# Approximate values from a learned model for real and hypothetical materials (not calculations)

ML-r2SCAN meta-GGA run on Hf3Al2Ge2 (space group C2/m) finished: reflectance at the dip minimum = 47.3 %
ML-r²SCAN+rVV10 run on Cs2KRbCdAs2 (space group P21/c) finished: vibrational free energy F_vib at T = 200 K = -35.3 meV per atom
ML-r2SCAN meta-GGA run on La3Cr4Sn2 (space group C2/m) finished: T_vis of a 10 nm film = 26.1 %
ML-r2SCAN meta-GGA run on Sr3InP3 (space group Pnma) finished: width of the largest phonon bandgap = 13 cm^-1